Values estimated by a neural network

1. cerium(111)/N-terminated ε-TaN-structured tantalum nitride (11$\bar{2}$1) stack: ML-r2SCAN+rVV10 (remark: this method failed a lab check) work of separation 3.40 J/m²